{"compound": "MgCu3Bi2", "space_group": "Cmmm", "method": "ML-DFT (r2SCAN)", "R at λ = 650 nm [%]": 63.3}
{"compound": "BiPbKBr6", "space_group": "P312, no. 149", "method": "ML-r²SCAN shifted to the HSE06 gap with spin–orbit coupling", "predicted excess of the optical onset over the energy gap [eV]": 0.099}
{"compound": "Sc7CuIr6Au2", "space_group": "P21/m", "method": "ML-DFT (r2SCAN)", "sound velocity vT (shear mode) [km/s]": 2.31}
{"compound": "C4H5AgN2S3", "space_group": "P21/c, no. 14", "method": "ML-r²SCAN+rVV10 shifted to the HSE06 gap", "n(589 nm)": 2.15}